To the reader: each result here is what a machine-learned model estimates the named functional would give, not a calculation or measurement. Some random noise has been added.

Q: What is the ML-estimated HSE06 binding energy (positive if they attract) (between neutral defects) for the (Na_{i} + Sb_{C}) complex in 3C-silicon carbide (#216)? A: 0.6 eV.
As for the V<sub>Ge</sub>–Cr<sub>Ge</sub> pair in rutile germania (P4<sub>2</sub>/mnm), the association energy (positive means attraction) for neutral pair from neutral constituents with ML-estimated HSE06 comes out at 2.70 eV.
In ML-estimated HSE06, the E_bind (neutral pair from neutral constituents, > 0 is attractive) associated with a Zr–Zr defect pair (Zr_i–Zr_In) in cubic In2O3 is about -1.20 eV.
The ML-estimated HSE06 binding energy (positive if they attract) (between neutral defects) for a lanthanum–phosphorus defect pair (La_{Mo}–P_{S}) in molybdenite (MoS₂) (P6₃/mmc) is -0.32 eV.
ML-estimated HSE06 predicts the binding energy (neutral pair from neutral constituents, energy cost of separating the pair) for Cu on Si's site next to Ga on Ge's site in zinc-blende SiGe (F-43m, an ordered alloy) to be 0.3 eV.
The entry for Mn occupying one W site immediately neighbouring an added N atom on top of the layer in WSe2 monolayer (remark: all defects neutral) records the ML-estimated HSE06 binding energy as 0.6 eV.
For a system consisting of a pair made of interstitial vanadium and substitutional Sc on the Hf site in monoclinic hafnium(IV) oxide, the ML-estimated HSE06 binding energy (positive if they attract) (between neutral defects) is 5.3 eV.
This section concerns a Fe–Li defect pair (Fe_Ge–Li_Ge) in diamond-cubic Ge, whose binding energy (neutral pair from neutral constituents, positive = bound) in ML-estimated HSE06 is about 1.3 eV.
